Values estimated by a neural network for materials that may not exist

When Ir₂MnGe (space group Fm3̄m, No. 225) is calculated with ML-r²SCAN, the −Re(ε)/Im(ε) at a wavelength of 633 nm is 0.01.

We ran ML-r²SCAN on SrCoGa₃ (space group Pm3̄m, No. 221) and found that its −Re(ε)/Im(ε) at a wavelength of 633 nm is 0.01.

When Pd₅Pt₅Rh₁₂S₂ (space group Cmmm, No. 65) is calculated with ML-r²SCAN, the −Re(ε)/Im(ε) at a wavelength of 633 nm is 0.83.

We ran ML-r²SCAN on Hf₃Sc₃Mn₄Ag₂ (space group P4/mmm, No. 123) and found that its −Re(ε)/Im(ε) at a wavelength of 633 nm is 0.21.

When SrPd₃Ag₂ (space group P6/mmm, No. 191) is calculated with ML-r²SCAN, the −Re(ε)/Im(ε) at a wavelength of 633 nm is 0.23.

When Cr2BSb (space group P63/mmc) is calculated with ML-r²SCAN, the −Re(ε)/Im(ε) at a wavelength of 633 nm is 0.06.

We ran ML-r²SCAN on Mg₇Rh₃ (space group P6₃mc, No. 186) and found that its −Re(ε)/Im(ε) at a wavelength of 633 nm is 0.34.

We ran ML-r²SCAN on Zn₃Mg (space group Imm2, No. 44) and found that its −Re(ε)/Im(ε) at a wavelength of 633 nm is 0.94.

When Ca₂NiB₁₀ (space group Pbam, No. 55) is calculated with ML-r²SCAN, the −Re(ε)/Im(ε) at a wavelength of 633 nm is 0.01.

When MgW2Rh4Zn (space group R-3m) is calculated with ML-r²SCAN, the −Re(ε)/Im(ε) at a wavelength of 633 nm is 0.00.

We ran ML-r2SCAN+rVV10 on Hf5AuBi2 (space group Pnma) and found that its −Re(ε)/Im(ε) at a wavelength of 633 nm is 0.00.

We ran ML-r²SCAN on MgPtZn₄ (space group Cmcm, No. 63) and found that its −Re(ε)/Im(ε) at a wavelength of 633 nm is 1.14.